Values estimated by a neural network for known or invented materials (not calculations):

| compound | symmetry | theory | hole effective mass m$_{p}$* [m0] |
|---|---|---|---|
| C11H18P2Sn | P-1 | ML-r2SCAN+rVV10 | 4.9 |
| monoclinic Ba$_{6}$OS$_{2}$Se$_{3}$ | C2/m | ML-r2SCAN+rVV10 | 1.12 |
| trigonal gallium uranium chloride (GaUCl$_{6}$) | P3$_{1}$ | ML-r2SCAN+rVV10 | 5.5 |
| Mg6ZnVO8 | P4/mmm | ML-r2SCAN+U | 5.6 |
| orthorhombic B$_{3}$Ba$_{2}$H$_{19}$ReTl$_{3}$ | Pmm2 | ML-r²SCAN | 3.11 |
| tungsten bronze-type CeK$_{2}$O$_{15}$Ta$_{5}$ | - | ML-r2SCAN+U | 34 |
| orthorhombic yttrium indium selenide (YInSe$_{3}$) | Ama2 | ML-r2SCAN+rVV10 | 0.81 |
| tetragonal titanium copper mercury oxide (Ti$_{4}$Cu$_{3}$HgO$_{12}$) | I4cm | ML-r²SCAN | 3.4 |